Estimated by a model fitted to DFT

Within estimated r2SCAN+rVV10, cesium tellurium chloride (110) [Fm$\bar{3}$m] with a dysprosium dihydride (110) [Fm$\bar{3}$m] overlayer (remark: this method failed a lab check: work of separation) is found to have a work of separation per unit area of 1.4 J m⁻².